## Ac3NiN4 (space group I-42m), (101) surface
ML-r2SCAN+rVV10 results
work function: 2.52 eV